Estimated by a model fitted to DFT

face-centered cubic Au (100) with a hexagonal TiB$_2$ (10$\bar{1}$1) overlayer by estimated r2SCAN+rVV10 => work of separation 2.88 J/m²
cubic Cs$_2$TeCl$_6$ (111) with a hexagonal LaCu$_2$ (0001) overlayer by estimated r2SCAN+rVV10 (remark: this method failed a lab check: work of separation) => work of separation 2.23 J/m²
cubic MgAu (110) with a hcp Er (10$\bar{1}$1) overlayer by estimated r2SCAN+rVV10 => work of separation 2.31 J/m²
tetragonal V$_3$B$_2$ (110) with a rhombohedral Ni$_3$Se$_2$ (01$\bar{1}$2) overlayer by estimated r2SCAN+rVV10 => work of separation 3.94 J/m²
Fm-3m YSb(100) on P-6m2 NbN(10-11) by estimated r2SCAN+rVV10 => work of separation 1.97 J/m²
tetragonal Fe$_2$B (101) with a cubic MgAu (110) overlayer by estimated r2SCAN+rVV10 => work of separation 2.38 J/m²
monoclinic NbAs$_2$ (001) with a CaF2-type NiSi$_2$ (110) overlayer by estimated r2SCAN+rVV10 => work of separation 2.66 J/m²
cubic ZrRh$_3$ (100) with a TiAl3-type NbGa$_3$ (101) overlayer by estimated r2SCAN+rVV10 => work of separation 4.25 J/m²
Ba (110)–CaTiO$_3$ (100) interface by estimated r2SCAN+rVV10 (remark: this method failed a lab check: a work of adhesion's change between two substrates) => work of separation 1.03 J/m²
trigonal MgI$_2$ (0001) with a hexagonal MnAs (10$\bar{1}$0) overlayer by estimated r2SCAN+rVV10 (remark: this method failed a lab check: work of separation) => work of separation 0.19 J/m²
monoclinic ZrS$_3$ (001) with a tetragonal HgCdTe$_2$ (100) [zincblende (110)] overlayer by estimated r2SCAN+rVV10 => work of separation 0.21 J/m²
tetragonal MgH$_2$ (100) with a full-Heusler Co$_2$FeAl (100) overlayer by estimated r2SCAN+rVV10 (remark: this method failed a lab check: work of separation) => work of separation 2.08 J/m²
Pt (001)–polar orthorhombic hafnia-structured ZrO$_2$ (100) interface by estimated r2SCAN+rVV10 (remark: this method failed a lab check: a work of adhesion's change between two substrates) => work of separation 1.47 J/m²
orthorhombic NiGe (001) with a delafossite PtCoO$_2$ (0001) overlayer by estimated r2SCAN+rVV10 => work of separation 4.52 J/m²
Mg (0001)–β-silicon nitride-structured Si$_3$N$_4$ (0001) interface by estimated r2SCAN+rVV10 (remark: this method failed its lab check) => work of separation 1.86 J/m²
tetragonal CuAl$_2$ (110) with a hexagonal LiPd (10$\bar{1}$0) overlayer by estimated r2SCAN+rVV10 => work of separation 3.48 J/m²